# A fitted model's guesses (not first-principles results)

Calculations on Cu4TiTe4 (I-42m, No. 121) with ML-r2SCAN yield a vibrational free energy at 600 K of -192 meV atom⁻¹. With ML-r2SCAN+rVV10, we obtain for Cs2GeTe3 (P-1) a vibrational free energy at 600 K of -283 meV atom⁻¹. Calculations on CuCrF6 (R-3, No. 148) with ML-r2SCAN+U yield a vibrational free energy at 600 K of -60 meV atom⁻¹. Calculations on SrSnSi2O6 (Cmcm, No. 63) with ML-r2SCAN yield a vibrational free energy at 600 K of -28 meV atom⁻¹. With ML-r2SCAN, we obtain for Ca4MnO5 (R-3) a vibrational free energy at 600 K of -68 meV atom⁻¹. Calculations on Pd3N (Cmcm) with ML-r2SCAN yield a vibrational free energy at 600 K of -136 meV atom⁻¹. With ML-r2SCAN, we obtain for SrSnRu2O6 (P-1, No. 2) a vibrational free energy at 600 K of -51 meV atom⁻¹. With ML-r2SCAN, we obtain for Ca6Zn6As2P4O3 (P1, No. 1) a vibrational free energy at 600 K of -125 meV atom⁻¹. With ML-r2SCAN+U, we obtain for TcGe2PbO8 (I41/a, No. 88) a vibrational free energy at 600 K of -45 meV atom⁻¹. With ML-r2SCAN, we obtain for CaAu2F8 (P21/c) a vibrational free energy at 600 K of -108 meV atom⁻¹. Calculations on Sr3La2Ti10Pd3O29 (Cmmm, No. 65) with ML-r2SCAN yield a vibrational free energy at 600 K of -50 meV atom⁻¹. Calculations on LuY2PtC (Cmcm) with ML-r2SCAN yield a vibrational free energy at 600 K of -173 meV atom⁻¹.